Output of a DFT surrogate for possibly hypothetical materials:

Si3As4(110) slab (I-42m), from the bulk band edges; ML-r²SCAN; VBM depth below vacuum: 5.15 eV